Learned estimates of DFT results for possibly hypothetical materials

compound & symmetry & theory & compression modulus [GPa] \\
\hline
orthorhombic intermetallic SrMgZn & Amm2 & ML-r²SCAN & 30.6 \\